| Crystal | Space group | Case | Functional | Remark | Result |
|---|---|---|---|---|---|
| Zn2V3O8 | P6_3mc | - | ML-r²SCAN+U shifted to the HSE06 gap | - | Δn (long-wavelength limit) 0.33 |
| Cs2SiCl6 | Fm-3m | - | ML-r²SCAN+rVV10 shifted to the HSE06 gap | - | predicted absorption onset relative to the band gap 0.557 eV |
| FrNa2Be3As3 | P-1 | - | ML-r²SCAN+rVV10 shifted to the HSE06 gap | - | double refraction for 589 nm light 0.46 |
| La3Nd5O12 | I-43m | (100) surface | ML-r2SCAN | 4f levels left out | predicted surface gap 2.77 eV |
| KNb3Sb5 | P6/mmm | - | ML-r²SCAN+rVV10 | - | single-crystal elastic constant C13 15 GPa |
| Mo3TeO8 | P1 | - | ML-r²SCAN+U and HSE06 | - | maximum effective transverse piezoelectric coefficient e31,f 1.77 C/m2 |
| Ba2YGaS5 | Cmc2_1 | - | ML-r2SCAN | - | inverse volume compressibility 44 GPa |
| Mg3Cd4Si2S10 | Ama2 | - | ML-r²SCAN+rVV10 and r²SCAN | - | abs(dh) 1.20 pC/N |
| Mn3CrO6 | R-3 | at 300 K | ML-r²SCAN+U | - | median heat-carrier speed 4.07 km s⁻¹ |
| Co2Mo6Rh4O27 | Cmce | - | ML-r²SCANh, of the electrons alone, at long wavelengths | - | refractive index 2.23 |
| K6Li3GaSb4 | P6_3/mmc | K_Li center, in the growth regime where the defect forms most readily | ML-r²SCAN+rVV10 with HSE06 band edges | further charges may be stable | formation energy at the VBM for charge state 0 0.69 eV |
| NCu2Fe5 | I4/mmm | - | ML-r2SCAN | - | current spin polarization 30 % |
| MgIn3P3 | Pnma | P_i center | ML-r²SCAN with HSE06 band edges | further charges may be stable | (0/-) charge transition level below the CBM 0.55 eV |
| La3Ca12Zn | P4/mmm | - | ML-r2SCAN | - | product of resistivity and electron mean free path along the most favourable axis 36.5 ×10⁻¹⁶ Ω m² |
| HfCuSi2 | Cm | - | ML-r2SCAN | - | inverse volume compressibility 143 GPa |
| I-4 Ni3P(110) on Im-3m Mo(110) | - | - | ML-r²SCAN+rVV10 | - | ΔΦ (film relative to the substrate) 0.16 eV |